Compound; Space group; Functional; Distance to the next conduction band [eV]
VSb3(PO4)6; R3; ML-DFT-r2SCAN; 0.73
Rb3ScSe3; C2/m; ML-r²SCAN+rVV10; 0.32
ScTaO4; C2/m; ML-DFT-r2SCAN; 0.28
In2ThBr5Cl; P63mc; ML-r²SCAN+rVV10; 0.01